Machine-learning estimates, not calculations

ML-hybrid DFT (HSE06) predicts that diffusion of interstitial Zr in diamond-cubic Si [Fd-3m] (singly positive) has a migration barrier of 2.47 eV.

surrogate hybrid DFT (HSE06) gives a defect pair of Y substituting for Ti and a Co interstitial (Y<sub>Ti</sub>–Co<sub>i</sub>) in rutile TiO<sub>2</sub> [P4<sub>2</sub>/mnm] a binding energy (positive if they attract) (Y_Ti(-1) + Co_i(+3) → Y_Ti–Co_i(+2)) of 0.29 eV.

ML-hybrid DFT (HSE06) predicts that a defect pair of Be substituting for Zn and Re substituting for In (Be<sub>Zn</sub>–Re<sub>In</sub>) in ZnGaInO<sub>4</sub> [P2/m] (compositionally ordered alloy) (remark: shallow levels aren't counted) has a transition level above valence band (+2/+1) of 2.22 eV.

ML-estimated DFT (r2SCAN) predicts that migration of the As<sub>O</sub>–V<sub>O</sub> pair in α-quartz SiO<sub>2</sub> [P3<sub>2</sub>21] (singly negative) has a migration barrier of 4.58 eV.